Machine-learning estimates, not calculations

## wurtzite GaN, arsenic substituting for gallium paired with interstitial hydrogen
ML-HSE06 results
pair binding energy (As_Ga(0) + H_i(-1) → As_Ga–H_i(-1)): 0.77 eV

## zinc-blende SiGe [F-43m], Ga substituting for Si in the first coordination shell of Pt substituting for Ge, an ordered alloy
ML-HSE06 results
binding energy (positive if they attract) (Ga_Si(-1) + Pt_Ge(0) → Ga_Si–Pt_Ge(-1)): 0.33 eV

## hexagonal La2O3, Ga on the La sublattice directly beside Na on the La sublattice
surrogate HSE06 results
remark: shallow levels aren't counted
location of ε(-2/-4) above the valence band edge: 4.56 eV

## tetragonal GeO2, calcium at a germanium site paired with a vacant germanium site
ML-HSE06 results
remark: shallow levels aren't counted
-4/-5 charge-state transition energy above the VBM: 2.79 eV